Q: What does ML-r²SCAN give for AgCoTeF2 (P4/mmm) (remark: without LO-TO splitting)?
A: The top zone-centre optical mode is 352 cm^-1.